Surrogate-model predictions

Calculations on Se in place of one O atom paired with a Cr atom at an interstitial site in monoclinic HfO2 with ML-estimated HSE06 yield a reaction energy gain for Se_O(0) + Cr_i(+3) → Se_O–Cr_i(+3) of 0.44 eV.